| formula | symmetry | case | functional | remark | result |
|---|---|---|---|---|---|
| ScGa3N4 | No. 8 | Mo(i) center | an ML model of the study of a defect (r²SCAN, against HSE06's band edges) | further charges may be stable | E_f(defect) at E_F = (E_V + E_C)/2 for the most favorable chemical potentials 3.86 eV |
| CaGeSiO5 | No. 15 | Sb(Ge) center, in the growth limit that most favours this defect | ML-r²SCAN with HSE06 band edges | further charges may be stable | formation energy with the Fermi level at midgap -0.04 eV |